| formula | functional | remark | energy of formation [eV per atom] |
|---|---|---|---|
| amorphous Si54La37Sc9 oxide | ML-r²SCAN | a learned potential made the glass | -3.33 |
| glassy Ge₁₄Si₁₅Sb₂₂Se₄₉ | ML-r2SCAN+D3 | a learned potential made the glass | -0.18 |